Surrogate-model predictions for materials that may not exist (not calculations).

Task: estimate the ML-r2SCAN result for tetragonal Mn2 Si3 in I4/mmm.
Answer: net moment 0.018 μB per atom